Properties predicted by machine learning for known or invented materials (not first-principles results).

At the ML-r²SCAN+U level, HfCr2SbAsO11 [Pbcm] shows an estimated energy band gap of 1.25 eV.
According to ML-HSE, monoclinic V₂H₁₂PdC₁₆N₄ [#14] has an estimated energy band gap of 2.63 eV.
At the ML-r²SCAN level, monoclinic Sr₂Ag₃Bi [#8] shows a G of 19.0 GPa.
At the ML-r²SCAN+rVV10 level, rhombohedral Ti₈C₅(011̄2)/orthorhombic BaTiO₃(010), coincidence cell 2 (remark: this method failed a lab check) shows an ideal work of separation (W_sep) of 1.86 J m⁻².
At the ML-r²SCAN+rVV10 with HSE06 band edges level, cubic SnTe(110) covered by cubic K₂O(110) shows a valence band offset ΔEv (positive if lower in SnTe) of -1.81 eV.
According to ML-r²SCAN, the La–S antisite pair in orthorhombic La₂AlS [#63] (charge: 0) has a defect formation energy E_form of a closely spaced antisite pair of 4.73 eV.
At the ML-r²SCAN level, amorphous 53.8Y₂O₃–46.2SiO₂ (mol%) (remark: a learned potential made the glass) shows an estimated gap with tail states of 4.40 eV.
At the ML-r²SCAN with HSE06 band edges level, Er substituting for Ag in AgInW$_2$O$_8$ [P2/c] (in the growth that favours it most) (remark: further charges may be stable) shows a formation energy for EF in the middle of the band gap of 0.75 eV.
According to ML-r²SCAN+rVV10, orthorhombic Sr₃Ce₂Y₃UAs₈ [#59] has a G of 42.8 GPa.
At the ML-r²SCAN+rVV10 with HSE06 band edges level, P-4m2 Ga2AsP(100) [zincblende (110)] on Pm-3m CsBr(100) shows a valence band offset ΔEv (positive if lower in CsBr) of 2.24 eV.
At the ML-r²SCAN+rVV10 on a learned potential's paths level, Tm migration by the vacancy mechanism in Tm3GaAs4 [P-43m] (charge: 3, path: the easiest) shows a migration energy barrier of 1.28 eV.
At the ML-r²SCAN+rVV10 level, amorphous Al69Fe31 oxide (remark: a learned potential made the glass) shows a density of 3.74 g/cm^3.
At the ML model of the study of a defect (r²SCAN+rVV10, against HSE06's band edges) level, Si replacing Al (Si_Al) in tetragonal Al₂GeTe [#122] (remark: further charges may be stable) shows a defect formation energy at mid-gap under the most favorable growth conditions of 1.28 eV.
According to ML-r²SCAN, the (001) surface of orthorhombic K₅Te [#59] has a surface formation energy of 0.10 J m⁻².
At the ML-r²SCAN level, orthorhombic LaZn₂ [#74] shows a B0 of 56 GPa.
At the ML-r²SCAN level, Zr2Ga on O-terminated diamond(110) shows a specific interfacial energy of -4.32 J m⁻².
At the ML-HSE level, triclinic GaO₆F₂ [#2] shows an estimated energy band gap of 2.04 eV.
At the ML-HSE06+SOC level, the In₀.₄₃₇₅Al₀.₁₂₅Ga₀.₄₃₇₅As–SiGe (68.75% Ge) heterointerface, (110) orientation, at the in-plane lattice constant of Si₀.₅Ge₀.₅ (remark: this method failed a lab check) shows a conduction band offset ΔEc (positive if lower in In₀.₄₃₇₅Al₀.₁₂₅Ga₀.₄₃₇₅As) of 0.15 eV.
According to ML-HSE06+SOC, the ZnSe–Al₀.₂₅Ga₀.₇₅As₀.₉₃₇₅Sb₀.₀₆₂₅ heterointerface, (001) orientation, at the in-plane lattice constant of InP (remark: this method failed a lab check) has a valence band offset ΔEv (positive if lower in Al₀.₂₅Ga₀.₇₅As₀.₉₃₇₅Sb₀.₀₆₂₅) of -0.84 eV.
According to ML-r²SCAN+rVV10, monoclinic BaGe₂NbN₅ [#14] has a directionally averaged lattice thermal conductivity κl at 300 K for a monoisotopic composition (Peierls–Boltzmann equation, r2SCAN) of 3.18 W/m-K.
At the ML-r²SCAN level, orthorhombic LiSbS [#63] (remark: without LO-TO splitting) shows an ω_max(Γ) of 356 1/cm.
At the ML-r²SCAN level, tetragonal Fr₂CsTc₃O₁₂ [#142] (remark: without LO-TO splitting) shows an ω_max(Γ) of 966 1/cm.
According to ML-r²SCAN+rVV10, orthorhombic TiSi(110)/tetragonal Pb₂ZrTiO₆(110) [perovskite (100)] (remark: this method failed a lab check) has an ideal work of separation (W_sep) of 1.75 J m⁻².
At the ML-r²SCAN level, Pb on In2AsP(001) shows a specific interfacial energy of 0.51 J m⁻².